Estimates for ideal, clean interfaces

Formula & Theory & Work per unit area to separate the interface into two free surfaces [J/m²] \\
\hline
Pc Ag2ZnSiS4(010) on Pmn21 AgCu2PS4(010) & surrogate r²SCAN+rVV10 & 0.6 \\